{"compound": "In0.4375Ga0.5625As/In0.625Al0.3125Ga0.0625As on In0.625Al0.375As(001)", "method": "ML-HSE06 + SOC", "remark": "this method failed a lab check", "conduction band lineup (second layer measured from the first layer) [eV]": 0.3}
{"compound": "I2 O18 Pd1 S4", "space_group": "P-1, triclinic", "method": "ML-r2SCAN+rVV10", "heat of formation [eV atom⁻¹]": -1.0}
{"compound": "lithium holmium sulfide (LiHoS2)", "space_group": "Pc, monoclinic", "method": "ML-r2SCAN and r2SCAN+rVV10", "high-frequency dielectric constant": 5.3}
{"compound": "Ca3 Cr3 F21 Na3 V1", "space_group": "P21/c, monoclinic", "method": "ML-r2SCAN+U", "effective mass of holes [mₑ]": 40}
{"compound": "amorphous S25Si13P14Se41Te7", "method": "ML-r2SCAN+D3", "remark": "a learned potential made the glass", "ΔEf [eV atom⁻¹]": -0.2}
{"compound": "bilayer Hf3Te2", "method": "ML-r2SCAN+rVV10", "remark": "this method failed a lab check", "work of adhesion [J m⁻²]": 0.46}
{"compound": "K4RbLiNi2O5", "space_group": "R3m", "method": "ML-DFT-r2SCAN", "effective mass of holes [mₑ]": 29}
{"compound": "thallium mercury telluride (TlHgTe2)", "space_group": "Pc, monoclinic", "method": "ML-r2SCAN+rVV10", "estimated bandgap energy [eV]": 0.3}
{"compound": "Gd2 Nb1 Ta1 Te12 Ti2", "space_group": "P21/c, monoclinic", "method": "ML-DFT-HSE06", "estimated bandgap energy [eV]": 0.0}
{"compound": "amorphous silicon titanium strontium oxide (Ti/(Si+Ti+Sr) = 0.25, Sr/(Si+Ti+Sr) = 0.16)", "method": "ML-r2SCAN+rVV10", "remark": "a learned potential made the glass", "energy of formation [eV atom⁻¹]": -3.1}
{"compound": "B1 Cr1 F6", "space_group": "P-42m, tetragonal", "method": "ML-r2SCAN+U+rVV10", "heat of formation [eV atom⁻¹]": -3.0}
{"compound": "Fe1 Na3 O12 P2 Ti1 Zr1", "space_group": "Cc, monoclinic", "system": "(10-1)-oriented surface", "method": "ML-DFT-r2SCAN", "surface energy per unit area [J m⁻²]": 0.9}